Estimates, from a fitted model

Columns: ML-estimated C11 [GPa]; ML-estimated Debye θ [K]
Cu0.96Au0.04 = 175 331
Ag3Mn = 111 237
hexagonal Hg3.7Cu0.3OF6 (space group P6_3mc) = 109 174
NbSF9 = 16.6 191
Zr2TaSi = 238 322
BeTl3Ga3Se7 = 50 173
ZnFe = 165 372
Mg0.97Mn0.03O2H2 = 158 572
Gd3YO6 = 215 390
Ti0.49V0.51 = 150 269
GeCd2 = 90 231
Fe0.83Co0.17 = 232 447
Cr0.96V0.04 = 354 618
Ba2FeSeO6 = 180 392
Ni0.46Fe0.54 = 221 410
Cd0.6In0.4 = 62 138